Y₀.₆₆Zr₀.₁₅Ti₀.₁₁Lu₀.₀₈O₁.₆₃ glass by ML-r2SCAN (remark: a learned potential made the glass) => low-frequency dielectric constant 19.9
Mg₃P₈Te₃ [P2₁/m] by ML-r2SCAN+rVV10 => mh* 0.75 m0
rubidium vanadium selenide RbVSe₂ [Fddd] by ML-r2SCAN and r2SCAN+rVV10 => static relative permittivity 8.4
B₀.₅₇Y₀.₄₃O₁.₅ glass by ML-r2SCAN+rVV10 (remark: a learned potential made the glass) => Young's modulus E 87 GPa